According to ML-r2SCAN meta-GGA, GaRh4Ti3 (Pmma, #51) has a modulus of rigidity of 59 GPa.
At the ML-r²SCAN+rVV10 level, Cs2CaSn2S4 (C2/m) shows a modulus of rigidity of 14 GPa.
At the ML-r²SCAN+U+rVV10 level, SnCrMnO7 (P-31c, #163) shows a modulus of rigidity of 40 GPa.
At the ML-r²SCAN+U level, GdSiSbO6 (P312, #149) shows a modulus of rigidity of 88 GPa.
According to ML-r2SCAN meta-GGA, Ni2Fe14Al3Hf3 (P4/nmm, #129) has a modulus of rigidity of 72 GPa.
According to ML-r2SCAN meta-GGA, V5Ti (C2/m, #12) has a modulus of rigidity of 51 GPa.
According to ML-DFT (PBEsol), GaCr3Ta3Hf10Si7 (Pmm2, #25) has a modulus of rigidity of 95 GPa.
At the ML-r2SCAN meta-GGA level, Bi2AlLa3 (Pm, #6) shows a modulus of rigidity of 28 GPa.